Machine-learning estimates, not calculations

3C-SiC, one Ga atom in place of a host C atom with Be substituting for Si as its nearest neighbour by ML-HSE06 (remark: shallow levels aren't counted) → energy of the +1/0 transition below the conduction band bottom 1.55 eV